Surrogate-model predictions for real and hypothetical materials (not simulated directly):

ML-r2SCAN+U run on RaPb2Te4 (space group P4/mnc) finished: G = 11.3 GPa
ML-r2SCANh run on Zn2GeSiP4 (space group I-4) finished: static relative permittivity = 11.1